Values estimated by a neural network for possibly hypothetical materials (not simulated directly).

compound; space group; system; functional; remark; result
TmNiP; P6_3/mmc, #194; -; ML-HSE06; 4f levels left out; estimated band gap 0.0 eV
(210) Ce3Ti2Co9Si4Ge6 surface; I4/mcm, #140; -; ML-PBEsol; -; surface energy 1.9 J/m²
(11-1) CaScGa3S7 surface; P2_1, #4; -; ML-r2SCAN+rVV10; -; surface energy 0.6 J/m²
BaV4C4; P-42m; -; ML-r2SCAN; -; bulk modulus 149 GPa
Y6As5Te; Fmmm, #69; -; ML-r2SCAN+rVV10; -; bulk modulus 80 GPa
TmLuSi2Pt2; Pnma, #62; -; ML-HSE06; 4f levels left out; estimated band gap 0.0 eV
ZrW2 on AlAs(001); -; -; ML-r2SCAN; -; interface energy 0.6 J/m²
BaNi2Sn2; P4/m; (100) surface; ML-r2SCAN; -; surface energy 0.8 J/m²
GaCr5Se8; C2/m, #12; -; ML-r2SCAN; -; static dielectric constant 24
BiCuTiO4; Pmc2_1, #26; Ti_i defect; ML-HSE06; further charges may be stable; transition level above valence band (0/-1) 2.0 eV
LiPd(10-10) on top of FeIn(210) [Pnma]; -; -; ML-r2SCAN+rVV10; this method failed a lab check; work of separation 2.8 J/m²
amorphous ZnO-doped Al2O3 (19.8 mol% ZnO); -; -; ML-r2SCAN+rVV10; a learned potential made the glass; Young's modulus 152 GPa